ML-DFT-r2SCAN predicts that Sr2SbSO6 [P21/c, #14] has an enthalpy of formation of -2.14 eV/atom. ML-r2SCAN with hybrid band edges gives an a-La0.5Sr0.5O0.91N0.23/Ga2AsP stack (remark: a learned potential made the glass; this method failed a lab check) a barrier height for electrons going from Ga2AsP to La0.5Sr0.5O0.91N0.23 of 0.43 eV.